Approximate values from a learned model for possibly hypothetical materials (not calculations).

| Crystal | Space group | System | Theory | Remark | Result |
|---|---|---|---|---|---|
| amorphous SiO2/HfO2 with an oxide layer of 75% Cs and 25% Ti | - | - | ML-r²SCAN | a learned potential made the glass; this method failed a lab check; the HfO2 is largely crystalline | threshold voltage shift ΔVth -1.72 V |
| Ba7Sn4O13(O2)2 | C2/c | - | ML-r2SCAN+rVV10 | - | predicted band gap 2.7 eV |
| NiAl(110)/PbWO4(001) (scheelite structure) stack | - | - | ML-r2SCAN+rVV10 with HSE06 band edges | - | n-type Schottky barrier height 1.3 eV |
| VBrCl | P3m1 | - | ML-r2SCAN+U+rVV10 and HSE06 | - | high-frequency relative permittivity 3.6 |
| a-(Ti0.53Hf0.47)O2 | - | - | ML-r2SCAN+rVV10 | a learned potential made the glass | mass density (ρ) 6.7 g cm⁻³ |
| MgS0.875Se0.125/In0.0625Al0.1875Ga0.75As0.5P0.5 interface on GaAs(001) | - | - | ML-HSE06 + spin-orbit coupling | this method failed a lab check | band offset CBM(second layer) − CBM(first layer) -0.2 eV |
| orthorhombic Sr2PdO3(001) with a monoclinic TaSb2(20-1) overlayer | - | - | ML-r2SCAN+rVV10 with HSE06 band edges | this method failed a lab check | n-type Schottky barrier height 1.0 eV |
| TiB/GaN(10-10) | - | - | ML-r2SCAN with HSE06 band edges | this method failed a lab check | n-type Schottky barrier height 0.7 eV |
| CuAgIrPt | Pm-3m | (110) surface | ML-r²SCAN | - | ΔE_S* (r2SCAN) -2.2 eV |
| Sn3B3N | R3m | - | ML-r²SCAN | - | predicted band gap 0.0 eV |
| Y3CuSnS7 | P63 | Mo on Sn's site | ML-DD-RSH-CAM | further charges may be stable | charge-state transition level (0/−) referenced to the VBM 1.8 eV |
| V2MoSi (110) surface | P42/mmc | - | ML-r²SCAN | - | work function φ 4.2 eV |